Surrogate-model predictions

- C2/m NbSb2(001) on P-3m1 ZrSe2(0001): ML-predicted r2SCAN+rVV10 (remark: this method failed a lab check: work of separation) W$_{sep}$ 1.25 J m⁻²
- P21/c MoO2(100) on C2/m TaTe2(20-1): ML-predicted r2SCAN+rVV10 W$_{sep}$ 0.47 J m⁻²
- Pt$_2$Ge$_3$ (100)/CaAg (010) junction: ML-predicted r2SCAN+rVV10 W$_{sep}$ 2.18 J m⁻²
- 4H SiC(0001)B on P63/mmc WS2(0001): ML-predicted r2SCAN+rVV10 W$_{sep}$ 0.57 J m⁻²
- Pm-3m ErMg(111) on Cmcm Zr3AlN(010): ML-predicted r2SCAN+rVV10 W$_{sep}$ 3 J m⁻²
- ScS (100)/LaSn$_3$ (110) junction: ML-predicted r2SCAN+rVV10 W$_{sep}$ 0.8 J m⁻²
- P63/mmc Na3Sb(0001) on C2/c CaAl4O7(100): ML-predicted r2SCAN+rVV10 W$_{sep}$ 0.97 J m⁻²
- IrF$_3$ (10$\bar{1}$4)/CuInSe$_2$ (110) junction: ML-predicted r2SCAN+rVV10 W$_{sep}$ 1.88 J m⁻²